Approximate values: calculated results with some random noise added.

The approximate r2SCAN (VASP, relaxed) value of the change in electron Schottky barrier height for P for Ge in the film (site 1, with 4 Ti and 2 Ge as neighbours) at a contact of amorphous Ti0.50(Si,Ge)0.50 on Si0.5Ge0.5, sample 24 is 0.0 eV.
For Bi_As at the Al0.5Ga0.5As/GaAs(001) interface (1.56 × 10¹⁴ atoms per square centimeter), the approximate DFT (r2SCAN) partitioning energy (bulk Al0.5Ga0.5As minus bulk GaAs) is 0.11 eV.
What does approximate r2SCAN+rVV10 with HSE06 band edges give for the n-type Schottky barrier height of NiSb(10-10) on a Sb2S3(101) substrate (remark: this method failed a lab check: a barrier's change between two metals on one substrate)? about 0.03 eV.
For Mo migration by the interstitial mechanism in GeO2 (P42/mnm, rutile, charge +2, unpaired electrons: 2), the migration energy (Em) parallel to [0 0 1] at the approximate DFT (r2SCAN) level of theory is about 2.18 eV.
Result for YVO4(110)/4H SiC(10-10), approximate r2SCAN+rVV10 with HSE06 band edges level, ΔEc (YVO4 relative to SiC): about -0.84 eV.
For Bi2Se3 on HfNBr (remark: this method failed a lab check: barrier for holes), the ΔEv (HfNBr relative to Bi2Se3) at the approximate r2SCAN+rVV10 with HSE06 band edges level of theory is about -0.37 eV.
The entry for vacancy-assisted diffusion of substitutional Zr on Y sites in yttria (Y2O3) (Ia-3, cubic, bixbyite, 2- charge state) records the approximate DFT (r2SCAN) migration energy (Em) for three-dimensional transport as about 3.59 eV.
In the approximate hybrid DFT (HSE06) description of Zn on Ga's site next to a vacancy of N in wurtzite GaN (P63mc), the E_bind (Fermi energy at mid-gap, energy cost of separating the pair) is about 1.1 eV.
If you need the ΔEv (Ba0.5Ca0.5Zr0.75Sn0.25O3 relative to LaScO3) for Ba0.5Ca0.5Zr0.75Sn0.25O3/LaScO3 on LaInO3(001), approximate dielectric-dependent hybrid+SOC gives about -0.8 eV.
The metastable (0/−1) charge transition level below the CBM for the H_i-H_i complex in C-type yttria, according to approximate hybrid DFT (HSE06), is 0.38 eV.
Our approximate hybrid DFT (HSE06) estimate of the E_bind (Fermi energy at the conduction band edge, energy cost of separating the pair) for the F_O-Si_Ge complex in alpha-quartz germania (P3121, trigonal) (remark: F_O–Si_Ge(-1) has rearranged away from the named sites) is about -0.30 eV.
For the ΔEv (LaAsTe relative to InSe) of LaAsTe(100)/InSe(0001) [P-6m2], approximate r2SCAN+rVV10 with HSE06 band edges yields about 0.8 eV.
Density functional theory with approximate DFT (r2SCAN) puts the E(solute at interface) − E(solute in bulk GaSb) for Be_Ga at the InAs/GaSb(001) interface (1.33 × 10¹⁴ atoms per square centimeter) at -0.10 eV.
Approximate HSE06+SOC | the Ga0.8125Al0.1875Sb/InAs heterojunction, coherently strained to (001)-oriented Al0.1875Ga0.8125Sb | ΔEc (InAs relative to Al0.1875Ga0.8125Sb) | -0.9 eV
Approximate PBE0 puts the metastable (0/−1) charge transition level above the VBM for the F_O-F_O complex in wurtzite beryllia at about 8.5 eV.
